# Neural-network predictions for real and hypothetical materials (not first-principles results)

Q: What does ML-HSE06+SOC give for the interface of In<sub>0.375</sub>Al<sub>0.625</sub>As<sub>0.625</sub>P<sub>0.375</sub> with Al<sub>0.625</sub>In<sub>0.375</sub>P, coherently strained to (001)-oriented InP (remark: this method failed a lab check)?
A: The VBO (In<sub>0.375</sub>Al<sub>0.625</sub>As<sub>0.625</sub>P<sub>0.375</sub> − In<sub>0.375</sub>Al<sub>0.625</sub>P) is 0.17 eV.